# Approximate values from a learned model for materials that may not exist (not calculations)

Hf₆AlAsSe₂(100) in P2₁3, No. 198 | ML-PBEsol | WF 3.8 eV